Estimates, from a fitted model

# ML-estimated formation enthalpy [eV/atom]; ML-estimated Debye characteristic temperature [K]; ML-estimated bulk modulus [GPa]; ML-estimated temperature of fusion [K]; ML-estimated volume per atom [Å³ per atom]
Li2O3 = -1.22 598 51 787 8.8
Gd2GeCl2 = -1.86 228 38.2 1428 27
Sm$_2$Nb$_4$Ge$_2$O$_{17}$ = -2.93 443 154 1652 12.5
Cu16.42Ga3.92Ge0.08 = -0.08 330 134 1088 12.3
cubic NaZnN (No. 216) = -0.23 480 87 1235 12.7
HfP$_4$ = -0.65 414 97 1491 17.6
Nd$_2$ZnO$_4$ = -3.17 386 131 1919 14.4
Te0.93Se0.07 = -0.02 152 20.4 663 33
Li2GaI3N2O13 = -0.88 274 33.4 705 13.6
calcium nitride chloride = -1.81 437 66 1780 19.1
Pt$_2$MnAl = -0.78 267 192 1734 14.5
AgO$_2$ = 0.08 308 79 875 12.1
CsTe$_3$Br = -0.67 123 14.2 726 39
GeS2O5 = -1.38 296 21.2 608 15.0
Cd6OF10 = -2.31 301 99 1292 13.3
MnAl$_2$ = -0.22 527 97 1425 14.2